Machine-learning estimates for known or invented materials (not simulated directly).

* Cs2BaSnTe4 (I-42m): ML-HSE06 hybrid DFT predicted band gap 1.80 eV
* spinel Si2GeN4: ML-HSE06 hybrid DFT predicted band gap 4.53 eV
* Cs5Pb3MnI12 (P1): ML-HSEsol predicted band gap 2.47 eV
* C8H8N2OS (P-1): ML-HSE06 hybrid DFT predicted band gap 3.57 eV
* ordered CaPd2Sn1.5Ge0.5 (P-4m2): ML-HSE06 hybrid DFT predicted band gap 0.00 eV
* LuPaO4 (P4/mmm): ML-G0W0 with spin-orbit coupling predicted band gap 4.24 eV
* Cu2SiS3 (P42/mnm): ML-DD-r²SCANH with spin-orbit coupling predicted band gap 2.35 eV
* YAgW2O8 (P2/c): ML-HSE06 hybrid DFT predicted band gap 3.69 eV
* NiPtS2I2 (R-3m): ML-HSE06 hybrid DFT predicted band gap 1.28 eV
* C24H20N2O10 (P1): ML-HSE06 hybrid DFT predicted band gap 3.33 eV
* Cs2SrGe3O9 (P63/m): ML-HSE06 hybrid DFT predicted band gap 4.74 eV
* Cs2Nd2Se3S (R-3m): ML-HSE06 hybrid DFT (remark: 4f levels left out) predicted band gap 2.60 eV
* CdSeS (P4/mmm): ML-HSE06 hybrid DFT predicted band gap 0.17 eV
* Fr2Hf15SiPoO35 (C2/c): ML-HSE06 hybrid DFT predicted band gap 4.45 eV
* Cs4CeAg2S5 (Cmcm): ML-GW (G0W0@r²SCAN) predicted band gap 2.10 eV
* Cs6V3Ag3SbS14 (Pna21): ML-DD-RSH-CAM with spin-orbit coupling predicted band gap 2.07 eV
* Na4SrSi3O9 (P21): ML-HSE06 hybrid DFT predicted band gap 5.94 eV
* Ca2NiIrO6 (C2/m): ML-HSE06 hybrid DFT predicted band gap 1.70 eV
* Ga7Al8SiSb16 (P1): ML-HSEsol predicted band gap 0.00 eV
* BaLaNiO2(BO3) (P4bm): ML-GW (G0W0@r²SCAN) predicted band gap 3.38 eV
* Ba4La2S7 (R-3m): ML-HSE06 hybrid DFT predicted band gap 2.99 eV
* Sr2CaH6 (P-62m): ML-HSE06 hybrid DFT predicted band gap 4.03 eV
* In2(O2)H4 (C2/m): ML-G0W0 with spin-orbit coupling predicted band gap 3.04 eV
* CsNa2NpO5 (Cm): ML-HSE06 hybrid DFT predicted band gap 3.03 eV